Output of a DFT surrogate for possibly hypothetical materials

crystal  symmetry  theory  result
LaBiAl2O6  Cmc21  ML-r2SCAN, quasi-harmonic to first order  mean linear thermal expansion coefficient at room temperature from r2SCAN 8.8 ppm/K
orthorhombic BiSn$_3$Ta$_{12}$  Pmmm  ML-r2SCAN+rVV10  average linear thermal expansion coefficient at room temperature 6.8 ppm/K
tetragonal CoNb$_4$Ge  I422  ML-r2SCAN, quasi-harmonic to first order  mean linear thermal expansion coefficient at room temperature from r2SCAN 7.1 ppm/K
cubic ordered Mg$_{0.25}$Zn$_{0.75}$Se  P$\bar{4}$3m  ML-DFT-r2SCAN  average linear thermal expansion coefficient at room temperature 7.5 ppm/K
YCu3  R-3m  ML-r2SCAN, quasi-harmonic to first order  mean linear thermal expansion coefficient at room temperature from r2SCAN 15.0 ppm/K
In4P3N  P-43m  ML-DFT-r2SCAN  average linear thermal expansion coefficient at room temperature 4.8 ppm/K
tetragonal Ba$_9$Ge$_4$O  I4/m  ML-DFT-r2SCAN  average linear thermal expansion coefficient at room temperature 17.6 ppm/K
monoclinic ordered Hf$_{0.75}$Ti$_{0.25}$Bi  P2$_1$  ML-DFT-r2SCAN  average linear thermal expansion coefficient at room temperature 11.0 ppm/K
orthorhombic CoLaC  Imma  ML-r2SCAN, quasi-harmonic to first order  mean linear thermal expansion coefficient at room temperature from r2SCAN 6.3 ppm/K
cubic ordered Al$_{0.375}$In$_{0.375}$Ga$_{0.25}$Sb  P$\bar{4}$3m  ML-r2SCAN+rVV10  average linear thermal expansion coefficient at room temperature 5.5 ppm/K
orthorhombic ordered Cd$_{1.5}$Zn$_{0.5}$Al$_2$O$_5$  Pca2$_1$  ML-r2SCAN, quasi-harmonic to first order  mean linear thermal expansion coefficient at room temperature from r2SCAN 4.4 ppm/K
Cu2Pd  P6/mmm  ML-DFT-r2SCAN  average linear thermal expansion coefficient at room temperature 14.2 ppm/K
Ti2Ni-type PtHf$_2$  -  ML-r2SCAN, quasi-harmonic to first order  mean linear thermal expansion coefficient at room temperature from r2SCAN 7.1 ppm/K
orthorhombic OsNiY  Imma  ML-r2SCAN, quasi-harmonic to first order  mean linear thermal expansion coefficient at room temperature from r2SCAN 8.6 ppm/K
BiSe  P-3m1  ML-r2SCAN+rVV10  average linear thermal expansion coefficient at room temperature 15.1 ppm/K
MgPd  P4/mmm  ML-r2SCAN, quasi-harmonic to first order  mean linear thermal expansion coefficient at room temperature from r2SCAN 15.7 ppm/K
monoclinic Pt$_3$SrO$_6$  C2/m  ML-r2SCAN, quasi-harmonic to first order  mean linear thermal expansion coefficient at room temperature from r2SCAN 6.0 ppm/K
Zr2Si  I4/mcm  ML-DFT-r2SCAN  average linear thermal expansion coefficient at room temperature 7.0 ppm/K
tetragonal Li$_2$Ge$_6$Bi$_{12}$O$_7$  I4/mcm  ML-DFT-r2SCAN  average linear thermal expansion coefficient at room temperature 17.7 ppm/K
orthorhombic GaY$_4$Ge$_3$  Pmm2  ML-DFT-r2SCAN  average linear thermal expansion coefficient at room temperature 10.9 ppm/K
tetragonal Pt$_2$BaGe$_2$  I4/mmm  ML-DFT-r2SCAN  average linear thermal expansion coefficient at room temperature 15.2 ppm/K
cubic Co$_4$C  Pm$\bar{3}$m  ML-DFT-r2SCAN  average linear thermal expansion coefficient at room temperature 10.3 ppm/K
triclinic Ga$_{12}$Cr$_2$SrO$_{25}$  P$\bar{1}$  ML-r2SCAN+rVV10  average linear thermal expansion coefficient at room temperature 8.6 ppm/K
cubic Al$_5$Ni$_4$Co$_7$  P$\bar{4}$3m  ML-r2SCAN, quasi-harmonic to first order  mean linear thermal expansion coefficient at room temperature from r2SCAN 11.2 ppm/K
Ra2TaN3  C2/c  ML-DFT-r2SCAN  average linear thermal expansion coefficient at room temperature 10.5 ppm/K
orthorhombic Al$_5$Cr  Cmmm  ML-r2SCAN, quasi-harmonic to first order  mean linear thermal expansion coefficient at room temperature from r2SCAN 15.9 ppm/K
Fe5V2O12  R3m  ML-r2SCAN, quasi-harmonic to first order  mean linear thermal expansion coefficient at room temperature from r2SCAN 5.7 ppm/K
tetragonal BiCu$_3$S$_4$  I$\bar{4}$2m  ML-DFT-r2SCAN  average linear thermal expansion coefficient at room temperature 10.6 ppm/K
rhombohedral MoMg$_3$S$_6$  R3  ML-r2SCAN, quasi-harmonic to first order  mean linear thermal expansion coefficient at room temperature from r2SCAN 13.4 ppm/K
orthorhombic MnSr$_3$GeN$_4$  Pnna  ML-DFT-r2SCAN  average linear thermal expansion coefficient at room temperature 10.3 ppm/K
orthorhombic Fe$_3$B$_4$  Immm  ML-r2SCAN, quasi-harmonic to first order  mean linear thermal expansion coefficient at room temperature from r2SCAN 7.2 ppm/K
tetragonal PtNi$_3$Al$_4$Si$_{16}$  P4/mmm  ML-r2SCAN, quasi-harmonic to first order  mean linear thermal expansion coefficient at room temperature from r2SCAN 8.5 ppm/K